Surrogate-model predictions

According to ML-HSE06, W on Hf's site next to interstitial Ni in HfO2 (Pca21) has a binding energy of the complex ($\mathrm{W_{Hf}}^{3-}$ + $\mathrm{Ni_{i}}^{-}$ ⇌ ($\mathrm{W_{Hf}}$–$\mathrm{Ni_{i}}$)$^{4-}$, positive if bound) of 1.23 eV.
According to estimated HSE06, the $\mathrm{Y_{Si}}$–$\mathrm{La_{Si}}$ complex in zincblende SiGe (alloy with ordered site occupancy) has a binding energy of the complex ($\mathrm{La_{Si}}^{-}$ + $\mathrm{Y_{Si}}^{-}$ ⇌ ($\mathrm{La_{Si}}$–$\mathrm{Y_{Si}}$)$^{2-}$, positive if bound) of -0.15 eV.
At the surrogate HSE06 level, Te on O's site next to interstitial F in β-Ga2O3 (C2/m) shows a binding energy of the complex ($\mathrm{Te_{O}}^{0}$ + $\mathrm{F_{i}}^{-}$ ⇌ ($\mathrm{Te_{O}}$–$\mathrm{F_{i}}$)$^{-}$, positive if bound) of 0.53 eV.
At the ML-estimated HSE06 level, the $\mathrm{La_{Ga}}$–$\mathrm{Ba_{Ga}}$ complex in 3C-GaP shows a binding energy of the complex ($\mathrm{Ba_{Ga}}^{+}$ + $\mathrm{La_{Ga}}^{0}$ ⇌ ($\mathrm{Ba_{Ga}}$–$\mathrm{La_{Ga}}$)$^{+}$, positive if bound) of 0.31 eV.